Estimates for ideal, clean interfaces

Crystal	Method	Remark	Work of separation [J/m²]
P63/mmc V2AlC(0001) on P-3m1 MgBr2(0001)	ML-estimated r²SCAN+rVV10	this method failed a lab check: work of separation	0.3
P63/mmc Re(10-10) on Fm-3m NiSi2(110)	ML-estimated r²SCAN+rVV10	-	4.3
Cd(0001)/GeO₂(101) (rutile structure) stack	ML-estimated r²SCAN+rVV10	this method failed a lab check: a work of adhesion's change between two substrates	0.8
Cmcm TaB(010) on I4/m Ga2Te5(101)	ML-estimated r²SCAN+rVV10	this method failed a lab check: work of separation	3.2
hexagonal LaZn₅(101̄0)/orthorhombic RuGa₂(111) interface	ML-estimated r²SCAN+rVV10	this method failed a lab check: work of separation	2.4
tetragonal ZnSnSb₂(100)/cubic CaS(100) interface	ML-estimated r²SCAN+rVV10	-	0.2
NiAl(110)/LaInO₃(001) (orthorhombic perovskite type) stack	ML-estimated r²SCAN+rVV10	this method failed a lab check: a work of adhesion's change between two substrates	2
K(110)/Li₂O(111) (antifluorite type) stack	ML-estimated r²SCAN+rVV10	this method failed a lab check: a work of adhesion's change between two substrates	0.2